Compound, Space group, Functional, Imaginary part of the interband dielectric function at 1.5 eV
YRh6Ga5, #65, ML-r²SCAN, 19.0